Estimates for ideal, clean interfaces

Compound; Theory; Remark; Result
tetragonal Pt3Ge (101)/cubic yttrium dihydride (111) junction; surrogate r2SCAN+rVV10; -; ideal work of separation (W_sep) 2.83 J/m2
Im-3m Ta(100) on P63/mmc Zn(0001); surrogate r2SCAN+rVV10; -; ideal work of separation (W_sep) 3.2 J/m2
cubic ZrRh3 (111)/tetragonal VNi3 (112) junction; surrogate r2SCAN+rVV10; -; ideal work of separation (W_sep) 4.85 J/m2
trigonal dititanium oxide (10-10)/B2 TiTc (100) junction; surrogate r2SCAN+rVV10; -; ideal work of separation (W_sep) 6.09 J/m2
cubic iridium (111)/hexagonal vanadium aluminum carbide (0001) junction; surrogate r2SCAN+rVV10; -; ideal work of separation (W_sep) 6.61 J/m2
tetragonal tin (101)/hexagonal strontium (10-10) junction; surrogate r2SCAN+rVV10; -; ideal work of separation (W_sep) 1.69 J/m2
Fm-3m Pd(100) on P4/nmm BaHCl(001); surrogate r2SCAN+rVV10; this method failed a lab check: work of separation; ideal work of separation (W_sep) 0.83 J/m2
P63/mmc Be(0001) on F-43m NbRuSb(110); surrogate r2SCAN+rVV10; this method failed a lab check: work of separation; ideal work of separation (W_sep) 2.87 J/m2
chalcopyrite CaGeN2 (001)/tetragonal thorium oxysulfide (001) junction; surrogate r2SCAN+rVV10; -; ideal work of separation (W_sep) 1.37 J/m2
hexagonal titanium (0001)/α-Ta (111) junction; surrogate r2SCAN+rVV10; -; ideal work of separation (W_sep) 4.77 J/m2
tetragonal tantalum dioxide (110)/CsCl-type NdHg (111) junction; surrogate r2SCAN+rVV10; -; ideal work of separation (W_sep) 2.05 J/m2
cubic niobium-germanium (111)/fluorite-type dysprosium dihydride (111) junction; surrogate r2SCAN+rVV10; -; ideal work of separation (W_sep) 2.42 J/m2
iridium (001)/lead fluoride (111) interface; surrogate r2SCAN+rVV10; this method failed a lab check: a work of adhesion's change between two substrates; separation work 1.03 J/m2
cubic nickel monoaluminide (111)/orthorhombic ZrPtGe (001) junction; surrogate r2SCAN+rVV10; -; ideal work of separation (W_sep) 4.41 J/m2
Pm-3m LaB6(111) on Pnma ZrPtGe(101); surrogate r2SCAN+rVV10; -; ideal work of separation (W_sep) 2.21 J/m2
monoclinic tantalum triselenide (10-1)/tetragonal tin (110) junction; surrogate r2SCAN+rVV10; -; ideal work of separation (W_sep) 0.36 J/m2
hcp erbium (0001)/hexagonal SrPd5 (11-21) junction; surrogate r2SCAN+rVV10; -; ideal work of separation (W_sep) 3.9 J/m2
cubic Pd3Sn (111)/cubic magnesium aluminate (111) junction; surrogate r2SCAN+rVV10; this method failed a lab check: work of separation; ideal work of separation (W_sep) 2.26 J/m2
Immm V3B4(001) on P42/mnm Ti2N(110); surrogate r2SCAN+rVV10; -; ideal work of separation (W_sep) 5.22 J/m2
cadmium (0001)/diniobium carbide (0001) interface; surrogate r2SCAN+rVV10; this method has passed no lab check, and failed one on pairs that react; separation work 2.91 J/m2
hexagonal NdGa2 (10-12)/tetragonal Ta2Ni (110) junction; surrogate r2SCAN+rVV10; -; ideal work of separation (W_sep) 3.64 J/m2
NaCl-type terbium monotelluride (100)/orthorhombic lead chloride (001) junction; surrogate r2SCAN+rVV10; this method failed a lab check: work of separation; ideal work of separation (W_sep) 0.67 J/m2
cubic yttrium hexaboride (110)/pyrochlore bismuth iridate (110) junction; surrogate r2SCAN+rVV10; -; ideal work of separation (W_sep) 3.09 J/m2
R-3m RbLuO2(0001) on Ibam SiSe2(100); surrogate r2SCAN+rVV10; -; ideal work of separation (W_sep) 0.18 J/m2
antimony (0001)/palladium silicide (0001) interface; surrogate r2SCAN+rVV10; this method has passed no lab check, and failed one on pairs that react; separation work 1.26 J/m2
CuPd (110)/Sn-terminated titanium tin carbide (0001) interface; surrogate r2SCAN+rVV10; this method has passed no lab check, and failed one on pairs that react; separation work 2.98 J/m2
Cu3Au (111)/Ti-terminated pentatitanium trisilicide (0001) interface; surrogate r2SCAN+rVV10; this method has passed no lab check, and failed one on pairs that react; separation work 3.72 J/m2
hexagonal yttrium diboride (11-20)/tetragonal zinc tin phosphide (110) junction; surrogate r2SCAN+rVV10; this method failed a lab check: work of separation; ideal work of separation (W_sep) 2.31 J/m2
hexagonal technetium (0001)/zircon-type yttrium orthovanadate (100) junction; surrogate r2SCAN+rVV10; this method failed a lab check: work of separation; ideal work of separation (W_sep) 1.24 J/m2
titanium nitride (001)/tantalum disilicide (11−21) interface; surrogate r2SCAN+rVV10; this method has passed no lab check, and failed one on pairs that react; separation work 2.38 J/m2
bcc potassium (110)/δ-Ni2Si (100) junction; surrogate r2SCAN+rVV10; -; ideal work of separation (W_sep) 1.39 J/m2
cubic YPd3 (111)/tetragonal copper indium diselenide (103) junction; surrogate r2SCAN+rVV10; this method failed a lab check: work of separation; ideal work of separation (W_sep) 1.99 J/m2